Estimated by a model fitted to DFT

formula, space group, system, theory, result
theta-Al2O3, -, vanadium in an interstitial position adjacent to Re substituting for Al, estimated DFT-HSE06, complex binding energy for (Re_Al–vanadium_i) (q = -1) from Re_Al (q = -1) + vanadium_i (q = 0) (> 0 is attractive) 1.48 eV
zinc-blende InP, "F-43m, #216", Y substituting for In adjacent to Be substituting for In (Y_In–Be_In), ML-estimated DFT-HSE06, complex binding energy for (Be_In–Y_In) (q = -1) from Be_In (q = -1) + Y_In (q = 0) (> 0 is attractive) 0.1 eV
hexagonal La2O3, "P-3m1, #164", Si substituting for O adjacent to Si substituting for La (Si_O–Si_La), surrogate DFT-HSE06, complex binding energy for neutral defects (> 0 is attractive) 3.22 eV
monoclinic HfO2, "P21/c, #14", Sr substituting for Hf adjacent to B substituting for Hf (Sr_Hf–B_Hf), ML-DFT-HSE06, complex binding energy for (B_Hf–Sr_Hf) (q = 0) from B_Hf (q = 0) + Sr_Hf (q = 0) (> 0 is attractive) 2 eV
C, Fd-3m, interstitial Cr next to interstitial H, ML-predicted DFT-HSE06, complex binding energy for (Cr_i–H_i) (q = 0) from Cr_i (q = +1) + H_i (q = -1) (> 0 is attractive) 3.37 eV
HfSiO4, I41/amd, Be on Hf's site next to Si on Hf's site, estimated DFT-HSE06, complex binding energy for (Be_Hf–Si_Hf) (q = +1) from Be_Hf (q = 0) + Si_Hf (q = +1) (> 0 is attractive) 1.27 eV
cubic BAs, "F-43m, #216", O substituting for As adjacent to Mg substituting for B (O_As–Mg_B), ML-DFT-HSE06, complex binding energy for neutral defects (> 0 is attractive) 3.11 eV
ZrSiO4, I41/amd, Sb on Zr's site next to a vacancy of Zr, estimated DFT-HSE06, complex binding energy for (Sb_Zr–V_Zr) (q = +2) from Sb_Zr (q = +1) + V_Zr (q = +1) (> 0 is attractive) -0.26 eV
α-GaN, -, Ti substituting for Ga adjacent to Cd substituting for Ga (Ti_Ga–Cd_Ga), ML-estimated DFT-HSE06, complex binding energy for neutral defects (> 0 is attractive) 3.05 eV
monoclinic ZnGaInO4, "P2/m, #10", "La substituting for Ga adjacent to Ag substituting for Ga (La_Ga–Ag_Ga), alloy with ordered site occupancy", ML-predicted DFT-HSE06, complex binding energy for neutral defects (> 0 is attractive) 0.41 eV
α-quartz SiO2, -, Cr in an interstitial position adjacent to Li substituting for Si (Cr_i–Li_Si), ML-predicted DFT-HSE06, complex binding energy for neutral defects (> 0 is attractive) 7.4 eV
rutile TiO2, "P42/mnm, #136", Si substituting for O adjacent to Nb substituting for Ti (Si_O–Nb_Ti), ML-estimated DFT-HSE06, complex binding energy for E_F at midgap (> 0 is attractive) -0.02 eV
bixbyite In2O3, "Ia-3, #206", Mo substituting for In adjacent to Cl substituting for O (Mo_In–Cl_O), ML-predicted DFT-HSE06, complex binding energy for (Cl_O–Mo_In) (q = +3) from Cl_O (q = +1) + Mo_In (q = +2) (> 0 is attractive) -0.97 eV
α-quartz GeO2, -, Sc substituting for Ge adjacent to K substituting for Ge (Sc_Ge–K_Ge), ML-predicted DFT-HSE06, complex binding energy for (K_Ge–Sc_Ge) (q = -4) from K_Ge (q = -3) + Sc_Ge (q = -1) (> 0 is attractive) -1.49 eV
h-BN, "P63/mmc, #194", Ga substituting for N adjacent to As substituting for N (Ga_N–As_N), ML-estimated DFT-HSE06, complex binding energy for neutral defects (> 0 is attractive) 0.82 eV
monoclinic ZrO2, P21/c, In on Zr's site next to interstitial Na, ML-predicted DFT-HSE06, complex binding energy for Fermi level at the host's own trapped hole's level (> 0 is attractive) 0.03 eV
Si2N2O, Cmc21, Zn on Si's site next to interstitial H, estimated DFT-HSE06, complex binding energy for neutral defects (> 0 is attractive) 5.1 eV
4H-SiC, "P63mc, #186", H in an interstitial position adjacent to In substituting for Si (H_i–In_Si), ML-predicted DFT-HSE06, complex binding energy for (In_Si–H_i) (q = -2) from In_Si (q = -1) + H_i (q = -1) (> 0 is attractive) -0.37 eV
molybdenite (MoS2), "P63/mmc, #194", Se substituting for S adjacent to Ag substituting for Mo (Se_S–Ag_Mo), surrogate DFT-HSE06, complex binding energy for (Ag_Mo–Se_S) (q = 0) from Ag_Mo (q = 0) + Se_S (q = 0) (> 0 is attractive) 0.09 eV
diamond cubic Si, Fd-3m, interstitial Cu next to interstitial Si, surrogate DFT-HSE06, complex binding energy for (Cu_i–Si_i) (q = 0) from Cu_i (q = 0) + Si_i (q = 0) (> 0 is attractive) 1.43 eV
zinc-blende AlAs, F-43m, P on As's site next to interstitial Mn, ML-predicted DFT-HSE06, complex binding energy for neutral defects (> 0 is attractive) 0.19 eV
zinc-blende SiGe, -, "Ga substituting for Ge adjacent to As substituting for Si (Ga_Ge–As_Si), alloy with ordered site occupancy", surrogate DFT-HSE06, complex binding energy for E_F at the CBM (> 0 is attractive) 0.62 eV
zincite (ZnO), -, Zn vacancy adjacent to Ag substituting for Zn (V_Zn–Ag_Zn), estimated DFT-HSE06, complex binding energy for E_F at midgap (> 0 is attractive) 0.43 eV
β-Ga2O3, -, Ni in an interstitial position adjacent to Ag substituting for Ga (Ni_i–Ag_Ga), surrogate DFT-HSE06, complex binding energy for (Ag_Ga–Ni_i) (q = +1) from Ag_Ga (q = -1) + Ni_i (q = +2) (> 0 is attractive) 1.57 eV
2H-WS2, "P63/mmc, #194", F substituting for S adjacent to F substituting for S (F_S–F_S), ML-estimated DFT-HSE06, complex binding energy for E_F at the VBM (> 0 is attractive) -0.08 eV
beta-Si3N4, "P63/m, #176", K substituting for Si adjacent to Fe substituting for Si (K_Si–Fe_Si), ML-predicted DFT-HSE06, complex binding energy for E_F at midgap (> 0 is attractive) -0.35 eV
HfZrO4, Pc, "Ca on Hf's site next to interstitial Fe, an ordered alloy", ML-estimated DFT-HSE06, complex binding energy for neutral defects (> 0 is attractive) 5.05 eV
zinc-blende GaAs, -, P substituting for As adjacent to a Ga-on-As antisite (P_As–Ga_As), ML-estimated DFT-HSE06, complex binding energy for (Ga_As–P_As) (q = -1) from Ga_As (q = -1) + P_As (q = 0) (> 0 is attractive) 0.13 eV
zinc-blende GaSb, "F-43m, #216", C substituting for Ga adjacent to Be substituting for Ga (C_Ga–Be_Ga), estimated DFT-HSE06, complex binding energy for (Be_Ga–C_Ga) (q = 0) from Be_Ga (q = -1) + C_Ga (q = +1) (> 0 is attractive) 0.19 eV
diamond-cubic Ge, "Fd-3m, #227", Na in an interstitial position adjacent to a substitutional In atom (Na_i–In_Ge), surrogate DFT-HSE06, complex binding energy for E_F at the VBM (> 0 is attractive) 0.42 eV
zinc-blende GaP, "F-43m, #216", Mo substituting for Ga adjacent to B substituting for Ga (Mo_Ga–B_Ga), ML-estimated DFT-HSE06, complex binding energy for (B_Ga–Mo_Ga) (q = -1) from B_Ga (q = 0) + Mo_Ga (q = -1) (> 0 is attractive) 0.1 eV